Rough figures, taken from calculations and perturbed at random.

For a F–Hf defect pair (F_i–Hf_Zr) in monoclinic ZrO2 (remark: Hf_Zr–F_i can rearrange into a lower defect; the host may rearrange around F_i(0); F_i can rearrange into a lower defect), the complex binding energy for (Hf_Zr-F_i) (q = 0) formed from Hf_Zr (q = 0) + F_i (q = 0) (isolated defects minus complex) expected from approximate HSE06 is about 0.0 eV.
Note on a vacancy–vacancy defect pair (Vac_C–Vac_C) in cubic diamond (C): complex binding energy for (Vac_C-Vac_C) (q = +2) formed from Vac_C (q = +1) + Vac_C (q = +1) (isolated defects minus complex) with approximate HSE06 is 3.64 eV.
Estimated complex binding energy for E_F = E_v + E_g/2 (isolated defects minus complex) for a vacancy of Hf next to a vacancy of O in HfO2 (Pca21) (remark: v_Hf(-4) may not be converged; v_Hf can rearrange into a lower defect) (approximate HSE06): 3.20 eV.
In the approximate HSE06 description of an In–Bi defect pair (In_Ge–Bi_Ge) in α-Ge, the complex binding energy for p-type limit, E_F = E_v (isolated defects minus complex) is 0.2 eV.
If you need the complex binding energy for n-type limit, E_F = E_c (isolated defects minus complex) for a Cl–Ca defect pair (Cl_O–Ca_Ga) in beta-Ga2O3, approximate HSE06 gives 0.8 eV.
The approximate PBE0 prediction for the complex binding energy for (B_N-B_N) (q = +1) formed from B_N (q = 0) + B_N (q = +1) (isolated defects minus complex) of B on N's site next to B on N's site in h-BN (P63/mmc) (remark: B_N(+1) may not be converged) is 3.62 eV.
Next is a H–N defect pair (H_i–N_O) in rutile SnO2 (P42/mnm), where approximate PBE0 puts the complex binding energy for (N_O-H_i) (q = 0) formed from N_O (q = -1) + H_i (q = +1) (isolated defects minus complex) at about 2.11 eV.
The entry for a Sn–N defect pair (Sn_Ga–N_O) in monoclinic Ga2O3 records the approximate HSE06 complex binding energy for E_F = E_v + E_g/2 (isolated defects minus complex) as about 0.13 eV.
When Be on Ga's site next to Sn on Ga's site in wurtzite GaN (P63mc) is treated with approximate HSE06, the complex binding energy for (Be_Ga-Sn_Ga) (q = 0) formed from Be_Ga (q = -1) + Sn_Ga (q = +1) (isolated defects minus complex) is 0.69 eV.
Note on a vacancy–Al defect pair (Vac_O–Al_Zr) in ordered Hf0.5Zr0.5O2 (Pc, alloy with ordered site occupancy): complex binding energy for n-type limit, E_F = E_c (isolated defects minus complex) with approximate HSE06 is about -0.3 eV.
With exchange and correlation described by approximate HSE06, the complex binding energy for (Ga_In-Sn_In) (q = +1) formed from Ga_In (q = 0) + Sn_In (q = +1) (isolated defects minus complex) for a Sn–Ga defect pair (Sn_In–Ga_In) in bixbyite In2O3 is -0.22 eV.
The short answer is that the approximate HSE06 complex binding energy for p-type limit, E_F = E_v (isolated defects minus complex) for a vacancy–In defect pair (Vac_Ga–In_Ga) in ZB GaAs (remark: In_Ga–v_Ga can rearrange into a lower defect; v_Ga can rearrange into a lower defect) is about 0.1 eV.
The complex binding energy for n-type limit, E_F = E_c (isolated defects minus complex) for a Zr–Ti defect pair (Zr_Al–Ti_Al) in w-AlN, according to approximate HSE06, is 0.54 eV.
Approximate PBE0 puts the complex binding energy for (Zn_In-Vac_In) (q = -4) formed from Zn_In (q = -1) + Vac_In (q = -3) (isolated defects minus complex) for a vacancy–Zn defect pair (Vac_In–Zn_In) in bixbyite In2O3 (Ia-3) (remark: Zn_In–v_In(-4) may not be converged) at about -1.0 eV.
